Machine-learning estimates, not calculations

crystal; case; functional; remark; trap level Et − Ev (0/2-) [eV]
m-HfO₂; (Coᵢ–F_{O}) defect complex; ML-predicted HSE06; shallow levels aren't counted; 5.44